Every entry in this file is a machine-learned estimate of what the listed functional would return, not a calculated or measured result. Some random noise has been added.

The estimated HSE06 pairwise binding energy for Cd on the Si sublattice in the first coordination shell of interstitial Ag in Si (Fd-3m) (remark: all defects neutral) is about 1.6 eV.
In the case of a film of Ir(001) on rock salt-type NaF(001) with 9.6e14 P atoms per square centimetre at the interface (remark: this method failed a lab check: a work of adhesion's change between two substrates), the relaxed film-substrate work of separation from estimated r2SCAN+rVV10 is about 0.4 J/m².
For the Cr(110)-on-baddeleyite-type HfO2(-111) interface carrying Al at 9.2 atoms per nm² (remark: not checked against measurements), the estimated r2SCAN work of separation (relaxed, with the impurity staying on whichever surface gives the lower energy) is about 1.1 J/m2.
Estimated HSE06 binding energy (separated minus paired, all defects neutral) for the 1NN complex of Au on the Y sublattice with one B atom in an interstitial position in bixbyite Y2O3: about 6.9 eV.
For reference, the estimated HSE06 total binding energy (neutral cluster relative to all its separate neutral parts, positive if bound) for the SeSi3V cluster in germanium is 2.0 eV.
In this work, the relaxed interfacial work of separation for fluorite-type CeO2(111) coated with Sn(100), with a sheet density of 1.1e15 N atoms per cm² at the boundary (remark: this method failed a lab check: a work of adhesion's change between two substrates) at the estimated r2SCAN+rVV10 level is about 0.5 J/m².
With exchange and correlation described by estimated r2SCAN, the segregation energy per dopant atom for the Ga-on-Si substitution at the interface of RhSn2 on Si(111) (remark: an idealized interface) is -0.7 eV.
The work of separation after relaxation obtained with estimated r2SCAN+rVV10 for the Pt(111)/ZnO(10-10) (wurtzite structure) interface after the addition of a sheet density of 7.0e14 P atoms per cm² (remark: this method failed a lab check: a work of adhesion's change between two substrates) is 1.1 J/m².
This section concerns Mg on the Ge sublattice and the Li-on-Si substitution on neighbouring sites in SiGe, ordered as zinc blende (the real alloy is random) (remark: all defects neutral), whose defect-defect binding energy in estimated HSE06 is 2.03 eV.
For the N-on-Si substitution and an extra Zn atom between lattice sites side by side in silicon, the binding energy (energy released when two neutral defects form a neutral pair) expected from estimated HSE06 is about 2.4 eV.
Using estimated HSE06, we find that the neutral-pair binding energy for the nearest-neighbour configuration of the Au-on-Ge substitution and a single vanadium atom replacing Ge in Ge is about 0.9 eV.
